Within ML-r²SCAN+U, CaMnFeO4 (P-6, No. 174) is found to have a hole effective mass mp* of 5 m0.
ScTl2BAs4O16 (I-4m2) was studied in ML-r²SCAN+U, where its hole effective mass mp* equals 5 m0.
Within ML-r²SCAN+rVV10, Si2Sb28Se17S27 (Cm) is found to have a hole effective mass mp* of 1.5 m0.
MgZnS2 (Pnma, No. 62) was studied in ML-r²SCAN+rVV10, where its hole effective mass mp* equals 1.3 m0.
Ba12In8BrCl7O20 (I4/mmm, No. 139) was studied in ML-DFT-r2SCAN, where its hole effective mass mp* equals 1.1 m0.
Within ML-r²SCAN+rVV10, C2H6Cd (P21/c, No. 14) is found to have a hole effective mass mp* of 1.9 m0.
MgMn2P2 (P-3m1, No. 164) was studied in ML-r²SCAN+rVV10, where its hole effective mass mp* equals 0.9 m0.
Within ML-DFT-r2SCAN, CeY3O6 (Pnma) is found to have a hole effective mass mp* of 48 m0.
ScAlSiO5 (Pbca, No. 61) was studied in ML-DFT-r2SCAN, where its hole effective mass mp* equals 4 m0.
CsNa2(NH2)3 (Cmcm, No. 63) was studied in ML-r²SCAN+rVV10, where its hole effective mass mp* equals 2.8 m0.
VSbO5 (P41212) was studied in ML-r²SCAN+U, where its hole effective mass mp* equals 4 m0.
Within ML-r²SCAN+rVV10, CsK4H5 (P21/c, No. 14) is found to have a hole effective mass mp* of 2.5 m0.